According to ML-r2SCAN+rVV10 on a learned potential's paths, diffusion of interstitial Ga in GaInSb₂ in P4̄m2 (ion charge: 3, path: the easiest) has a migration barrier of 0.76 eV. At the ML-r²SCAN level, HBr in Pnma shows a mean electron effective mass of 0.45 electron masses. At the ML-r2SCAN with HSE06 band edges level, ScH₂ on top of Ge(110) (remark: this method failed a lab check) shows an electron barrier of 0.51 eV. At the ML-r²SCAN level, the (111) surface of PbBa₂O₄ in Pbam shows an ionization potential of 4.18 eV.